Surrogate-model predictions

Compound; Method; Remark; Result
P3̄m1 magnesium iodide (0001) with a R3̄m SrZrN₂ (101̄4) overlayer; ML-r2SCAN+rVV10; -; ideal work of separation (W_sep) 0.3 J m-2
Fm3̄m cesium tellurium chloride (110) with a Pm3̄m YbHg (110) overlayer; ML-r2SCAN+rVV10; this method failed a lab check: work of separation; ideal work of separation (W_sep) 1.4 J m-2
I41/amd Sn(100) on Fm-3m Fe3Al(110); ML-r2SCAN+rVV10; -; ideal work of separation (W_sep) 2.4 J m-2
P2₁3 PtAl (111) with a Pm3̄n Mo₃Ge (111) overlayer; ML-r2SCAN+rVV10; -; ideal work of separation (W_sep) 4.3 J m-2
palladium (111) in contact with lithium aluminate (100) (γ-LiAlO2 structure); ML-r2SCAN+rVV10; this method failed a lab check: a work of adhesion's change between two substrates; separation work 0.7 J m-2
Fm-3m VN(100) on P-3m1 CaMg2Bi2(0001); ML-r2SCAN+rVV10; this method failed a lab check: work of separation; ideal work of separation (W_sep) 0.9 J m-2
Pnma Pt3Ge2(101) on P21/c La2SiO5(100); ML-r2SCAN+rVV10; this method failed a lab check: work of separation; ideal work of separation (W_sep) 1.1 J m-2
R3̄ barium hexafluorostannate (101̄0) with a Pm3̄m potassium auride oxide (100) overlayer; ML-r2SCAN+rVV10; -; ideal work of separation (W_sep) 0.5 J m-2
Cmcm magnesium dititanate (110) with a Pm3̄n tungsten (100) overlayer; ML-r2SCAN+rVV10; this method failed a lab check: work of separation; ideal work of separation (W_sep) 2.2 J m-2
nickel (001) in contact with hafnium carbide (110) (rock salt structure); ML-r2SCAN+rVV10; this method has passed no lab check, and failed one on pairs that react; separation work 4.7 J m-2
R3̄m RbLuS₂ (0001) with a P4/mmm MnIr (110) overlayer; ML-r2SCAN+rVV10; this method failed a lab check: work of separation; ideal work of separation (W_sep) 0.4 J m-2
Fd3̄m YIr₂ (100) with an Im3̄m potassium (111) overlayer; ML-r2SCAN+rVV10; -; ideal work of separation (W_sep) 1.4 J m-2
Fm3̄m platinum (111) with a Fddd titanium digermanide (010) overlayer; ML-r2SCAN+rVV10; -; ideal work of separation (W_sep) 3.7 J m-2
Fm3̄m zirconium dodecaboride (100) with a Pm3̄m PrHg (110) overlayer; ML-r2SCAN+rVV10; -; ideal work of separation (W_sep) 2.8 J m-2
titanium aluminide (101) in contact with B-terminated aluminum diboride (0001) (aluminium diboride structure); ML-r2SCAN+rVV10; this method has passed no lab check, and failed one on pairs that react; separation work 4.3 J m-2
Be(0001) on MoSi-ended Mo3Si(001) (A15 structure); ML-r2SCAN+rVV10; this method has passed no lab check, and failed one on pairs that react; separation work 3.3 J m-2
P3̄m1 hafnium diselenide (0001) with a Pm3̄m TmMg (100) overlayer; ML-r2SCAN+rVV10; this method failed a lab check: work of separation; ideal work of separation (W_sep) 1.8 J m-2
Fm3̄m aluminum (100) with a C2/m niobium diarsenide (201̄) overlayer; ML-r2SCAN+rVV10; -; ideal work of separation (W_sep) 1.9 J m-2
P6₃/mmc trititanium aluminide (0001) with a Fm3̄m gold (111) overlayer; ML-r2SCAN+rVV10; -; ideal work of separation (W_sep) 4 J m-2
P6₃/mmc zinc (0001) with a P6₃22 nickel nitride (0001) overlayer; ML-r2SCAN+rVV10; -; ideal work of separation (W_sep) 3.6 J m-2
Pm3̄m YPt₃ (110) with an I4/mmm zirconium dihydride (101) overlayer; ML-r2SCAN+rVV10; -; ideal work of separation (W_sep) 3.7 J m-2
P63/mmc NiSb(10-10) on I4/mmm NbPd3(001); ML-r2SCAN+rVV10; -; ideal work of separation (W_sep) 2.7 J m-2
Fd3̄m SrPd₂ (111) with a Fm3̄m yttrium dihydride (111) overlayer; ML-r2SCAN+rVV10; -; ideal work of separation (W_sep) 1.5 J m-2
P4/mmm TaRu(111) on Cmcm ZrSi(111); ML-r2SCAN+rVV10; -; ideal work of separation (W_sep) 3.7 J m-2